Estimates, from a fitted model

Columns: ML-estimated Debye temperature Θ_D [K]; ML-estimated average atomic volume [Å³]; ML-estimated thermal conductivity [W m⁻¹ K⁻¹]; ML-estimated modulus of rigidity [GPa]; ML-estimated hardness H [GPa]
NaCaP | 409 23.4 3.5 30.8 3.41
BaSb4Te7 | 164 33.4 0.69 17.9 0.70
LiBa2GaGe2 | 240 27.5 1.2 26.7 3.08
VSe0.75S0.25 | 347 16.27 4.0 55 3.84
LuTa4W | 240 19.34 18 66 5.7
SnAu7 | 137 17.48 41 19.3 1.73
HoMn2Ge2 | 329 17.26 5.0 53 4.27
BaInAu | 166 29.5 6.6 18.7 2.23
CsMg13 | 332 26.7 34 18.0 1.38
Nb0.55Ni2.45 | 417 11.94 23 91 5.1
In0.85Sn0.15Te | 164 31.4 0.54 15.2 1.40
CsY3O4 | 369 16.76 21 56 7.2
VSi2Rh2 | 417 13.57 8 88 9.5
AsTiZr | 371 17.59 18 74 7.6
Nb5Sn2Al0.4Ge0.6 | 327 18.31 7.4 75 7.4
Fe5Co4Pd | 417 12.13 110 75 2.72
Rb4Si5O12 | 363 16.40 1.9 24.2 4.43
HoGePd | 277 18.89 13 54 4.95
GdCuGe3 | 294 18.50 18 45.6 3.60
Li3AlAs2 | 424 17.77 5.7 37.3 4.86
GdOs2Si2 | 317 16.74 22 85 8.1
Ba0.92Fe4Sb6.33Sn5.67 | 265 23.1 1.8 42.0 3.63
KHgBiS3 | 158 26.9 0.53 13.3 0.92
Ni8Au5 (space group I-43m) | 267 13.25 46 52 2.58